Estimated by a model fitted to DFT

Crystal & Theory & Remark & Work of separation [J/m²] \\
\hline
Zr2Se(010) [Pnnm]/SrMg2N2(0001) [P-3m1] & ML-r²SCAN+rVV10 & this method failed a lab check: work of separation & 1.8 \\
Fm-3m Pd(100) on R-3m KPrO2(10-14) & ML-r²SCAN+rVV10 & this method failed a lab check: work of separation & 1.2 \\
LaGa2(0001) [P6/mmm]/YPt3(111) [Pm-3m] & ML-r²SCAN+rVV10 & - & 2.9 \\
CuAlO2(01-12) [R-3m]/AgAlS2(101) [I-42d] & ML-r²SCAN+rVV10 & - & 1.2 \\